A fitted model's guesses (not calculations).

We ran ML-r2SCAN+rVV10 with HSE06 band edges on a film of hexagonal GaN(11-20) on orthorhombic GeSe(100) and found that its valence band discontinuity ΔEv (positive if higher in GaN) is -1.42 eV.